Learned estimates of DFT results for real and hypothetical materials:

## mercury in iridium at 500 K
ML-r2SCAN results
grain boundary segregation free energy: -1.02 eV

## Ta in Ti at 600 K
ML-r2SCAN results
grain boundary segregation free energy: -0.21 eV

## potassium in gold at 400 K
ML-r2SCAN results
grain boundary segregation free energy: -1.05 eV

## La in Pt at 500 K
ML-r2SCAN results
grain boundary segregation free energy: -1.42 eV